Learned estimates of DFT results for real and hypothetical materials (not first-principles results).

When Ba_Sc in C3 Ga3 Sc1 (space group Pm) is calculated with ML-HSE06 hybrid DFT (remark: further charges may be stable), the (+1/0) donor level above the valence band is 0.2 eV.
When N_O in Cu1 Ga1 O2 (space group R-3m) is calculated with ML-HSE06 hybrid DFT (remark: further charges may be stable), the (+1/0) donor level above the valence band is 0.0 eV.
When La_Ca in Ca1 Co2 O4 (space group Pnma) is calculated with ML-DD-RSH-CAM (remark: further charges may be stable), the (+1/0) donor level above the valence band is 2.6 eV.
When Ga_Cu in Cu1 Se7 Si1 Tb3 (space group P6₃) is calculated with ML-r2SCAN with HSE06 band edges (remark: further charges may be stable; 4f levels left out), the (+1/0) donor level above the valence band is 1.6 eV.
When Ca on In's site in CaIn2O4 (space group Pnma) is calculated with ML-HSE06 hybrid DFT (remark: further charges may be stable), the (+1/0) donor level above the valence band is 0.3 eV.
When Oᵢ in O6 Se1 W1 (space group R-3) is calculated with ML-DD-RSH-CAM (remark: further charges may be stable), the (+1/0) donor level above the valence band is 2.9 eV.
We ran ML-r2SCAN with HSE06 band edges on Se_Cl in Cd1 Cl8 Cs6 (space group Fm-3m) (remark: further charges may be stable) and found that its (+1/0) donor level above the valence band is 1.8 eV.
We ran ML-HSE06 hybrid DFT on Zr_Sc in Ca1 S4 Sc2 (space group Pnma) (remark: further charges may be stable) and found that its (+1/0) donor level above the valence band is 2.1 eV.
We ran ML-HSE06 hybrid DFT on I vacancy in Li6NI3 (space group Ibca) (remark: further charges may be stable) and found that its (+1/0) donor level above the valence band is 2.6 eV.
We ran ML-DD-RSH-CAM on Cl on O's site in Ga2O3 (space group R-3c) (remark: further charges may be stable) and found that its (+1/0) donor level above the valence band is 5.7 eV.
We ran ML-DD-RSH-CAM on Vac_In in Ba3 In1 La1 P4 (space group R3m) (remark: further charges may be stable) and found that its (+1/0) donor level above the valence band is 0.8 eV.
We ran ML-HSE06 hybrid DFT on Vac_P in Cu1 P2 Sc1 Se6 (space group P-31c) (remark: further charges may be stable) and found that its (+1/0) donor level above the valence band is 1.0 eV.
When La_Hg in Al1 Cu1 Hg2 Se4 (space group I-4) is calculated with ML-HSE06 hybrid DFT (remark: further charges may be stable), the (+1/0) donor level above the valence band is 0.8 eV.
When P vacancy in BeSnP2 (space group I-42d) is calculated with ML-DD-RSH-CAM (remark: further charges may be stable), the (+1/0) donor level above the valence band is 0.7 eV.
When Ca_Mg in Mg1 O4 Sc2 (space group C2/m) is calculated with ML-r2SCAN with HSE06 band edges (remark: further charges may be stable), the (+1/0) donor level above the valence band is 0.7 eV.
When Co_Mg in hexagonal perovskite Ba₃MgSb₂O₉ is calculated with ML-r2SCAN with HSE06 band edges (remark: further charges may be stable), the (+1/0) donor level above the valence band is 1.7 eV.
We ran ML-r2SCAN+rVV10 with HSE06 band edges on Vac_Se in Se2 Si1 (space group P-3m1) (remark: further charges may be stable) and found that its (+1/0) donor level above the valence band is 0.9 eV.
We ran ML-r2SCAN+rVV10 with HSE06 band edges on Vac_Ag in Ag1 Ba1 Sc1 Se3 (space group Cmcm) (remark: further charges may be stable) and found that its (+1/0) donor level above the valence band is 0.0 eV.
When Br_S in Cs2 Ni3 S4 (space group P6₃/mmc) is calculated with ML-r2SCAN+rVV10 with HSE06 band edges (remark: further charges may be stable), the (+1/0) donor level above the valence band is 1.1 eV.
When Na_At in At6 Lu1 Na3 (space group C2/m) is calculated with ML-r2SCAN+rVV10 with HSE06 band edges (remark: further charges may be stable), the (+1/0) donor level above the valence band is 2.2 eV.
When In on Cd's site in Cd3Se2S (space group Cc) is calculated with ML-HSE06 hybrid DFT (remark: further charges may be stable), the (+1/0) donor level above the valence band is 1.7 eV.
We ran ML-r2SCAN with HSE06 band edges on Vac_P in Cs1 P3 Sn1 Th1 (space group Cmcm) (remark: further charges may be stable) and found that its (+1/0) donor level above the valence band is 1.1 eV.
We ran ML-HSE06 hybrid DFT on O_N in Hf1 Mg1 N2 (space group R-3m) (remark: further charges may be stable) and found that its (+1/0) donor level above the valence band is 2.2 eV.
When Zn_Li in Cu1 Li1 O1 (space group I4/mmm) is calculated with ML-r2SCAN with HSE06 band edges (remark: further charges may be stable), the (+1/0) donor level above the valence band is 1.8 eV.